# Properties predicted by machine learning for real and hypothetical materials

ML-r2SCAN+rVV10 run on Fm-3m ScS (100)/I-42d CuInTe2 (001), coincidence cell 2 (remark: this method failed a lab check) finished: work of separation per unit area = 0.9 J/m^2
ML-r2SCAN+rVV10 run on P63/mmc Ti(10-10) on P-31m SrSb2O6(10-11) (remark: this method failed a lab check) finished: work of separation per unit area = 5.5 J/m^2
ML-r2SCAN+rVV10 run on Pm-3m Sr3SnO (100)/Immm Na2PtO2 (010), coincidence cell 3 (remark: this method failed a lab check) finished: work of separation per unit area = 1.2 J/m^2
ML-r2SCAN+rVV10 run on P6_3/mmc Ru2B3 (10-10)/Fm-3m Cu (110), coincidence cell 3 (remark: this method failed a lab check) finished: work of separation per unit area = 3.5 J/m^2
ML-r2SCAN+rVV10 run on Fm-3m CaF2(110) on Pm-3m YPt3(111) (remark: this method failed a lab check) finished: work of separation per unit area = 1.1 J/m^2
ML-r2SCAN+rVV10 run on Fm-3m Co2FeAl (110)/I-42d AgGaTe2 (101) (remark: this method failed a lab check) finished: work of separation per unit area = 1.7 J/m^2
ML-r2SCAN+rVV10 run on P6_3/mmc Hf (10-10)/Fm-3m NiO (100) (remark: this method failed a lab check) finished: work of separation per unit area = 3.7 J/m^2
ML-r2SCAN+rVV10 run on Im-3m Li (111)/Pm-3m TiRe (110) (remark: this method failed a lab check) finished: work of separation per unit area = 2.3 J/m^2
ML-r2SCAN+rVV10 run on P-3m1 SrMg2Bi2 (0001)/I-42d MgGeAs2 (100) (remark: this method failed a lab check) finished: work of separation per unit area = 0.9 J/m^2
ML-r2SCAN+rVV10 run on Pnma CoB (001)/Fd-3m Si (100) (remark: this method failed a lab check) finished: work of separation per unit area = 3.3 J/m^2
ML-r2SCAN+rVV10 run on Fm-3m NaBr (100)/P6_3mc GaN (11-20) (remark: this method failed a lab check) finished: work of separation per unit area = 0.7 J/m^2
ML-r2SCAN+rVV10 run on P6_3/mmc MoTe2 (0001)/Fm-3m NaH (100), coincidence cell 2 (remark: this method failed a lab check) finished: work of separation per unit area = 0.2 J/m^2
ML-r2SCAN+rVV10 run on Fm-3m Li2O (111)/P4_2/mnm TiO2 (101) (remark: this method failed a lab check) finished: work of separation per unit area = 0.8 J/m^2
ML-r2SCAN+rVV10 run on F-43m NbFeSb (100)/Imma Zn2SnO4 (010) [spinel (110)] (remark: this method failed a lab check) finished: work of separation per unit area = 2.8 J/m^2
ML-r2SCAN+rVV10 run on I41/amd Sn(101) on P-421m BaS3(001) (remark: this method failed a lab check) finished: work of separation per unit area = 0.6 J/m^2
ML-r2SCAN+rVV10 run on Pm-3m YZn (111)/P6_3/mmc Ho (0001) (remark: this method failed a lab check) finished: work of separation per unit area = 2.6 J/m^2
ML-r2SCAN+rVV10 run on Fd-3m C(100) on P21/m Zn3Mo2O9(101) (remark: this method failed a lab check) finished: work of separation per unit area = 1.7 J/m^2
ML-r2SCAN+rVV10 run on P2/c InNbO4 (110)/Pnma TiSi (210), coincidence cell 4 (remark: this method failed a lab check) finished: work of separation per unit area = 1.8 J/m^2
ML-r2SCAN+rVV10 run on Cmcm ScGe (010)/C2/m NiPS3 (001) (remark: this method failed a lab check) finished: work of separation per unit area = 1.1 J/m^2
ML-r2SCAN+rVV10 run on Fm-3m Cu(111) on Ama2 Sr2GeSe4(100) (remark: this method failed a lab check) finished: work of separation per unit area = 0.8 J/m^2
ML-r2SCAN+rVV10 run on Fm-3m ZrC (100)/Fm-3m TaC (100) (remark: this method failed a lab check) finished: work of separation per unit area = 2.9 J/m^2
ML-r2SCAN+rVV10 run on P-3m1 Ta2C (01-11)/Fm-3m Cu (111) (remark: this method failed a lab check) finished: work of separation per unit area = 3.5 J/m^2
ML-r2SCAN+rVV10 run on Fm-3m BaTe(100) on R3m InSe(0001) (remark: this method failed a lab check) finished: work of separation per unit area = 0.3 J/m^2
ML-r2SCAN+rVV10 run on I4_1/amd Mo2N (001)/P3_221 SiO2 (10-11), coincidence cell 2 (remark: this method failed a lab check) finished: work of separation per unit area = 2.4 J/m^2
ML-r2SCAN+rVV10 run on P-62m Pd2Si (10-10)/R-3m KErS2 (10-14) (remark: this method failed a lab check) finished: work of separation per unit area = 1.0 J/m^2
ML-r2SCAN+rVV10 run on Fd-3m YRh2 (111)/P2/c GdTaO4 (001) (remark: this method failed a lab check) finished: work of separation per unit area = 2.0 J/m^2
ML-r2SCAN+rVV10 run on Fm-3m Ag(111) on Fm-3m Li3Sb(100) (remark: this method failed a lab check) finished: work of separation per unit area = 1.1 J/m^2
ML-r2SCAN+rVV10 run on Pbcm TlF(100) on F-43m InP(110) (remark: this method failed a lab check) finished: work of separation per unit area = 0.3 J/m^2
ML-r2SCAN+rVV10 run on I4/mmm Ca4P2O (001)/Fm-3m Pt (111) (remark: this method failed a lab check) finished: work of separation per unit area = 2.4 J/m^2
ML-r2SCAN+rVV10 run on Ibam SiS2(100) on Pnma YF3(010) (remark: this method failed a lab check) finished: work of separation per unit area = 0.2 J/m^2
ML-r2SCAN+rVV10 run on P-4m2 AlGaAs2 (100) [zincblende (110)]/P4/nmm BaHI (001) (remark: this method failed a lab check) finished: work of separation per unit area = 0.2 J/m^2
ML-r2SCAN+rVV10 run on Pnma NiGe (101)/Pnma BaCu2S2 (100) (remark: this method failed a lab check) finished: work of separation per unit area = 1.9 J/m^2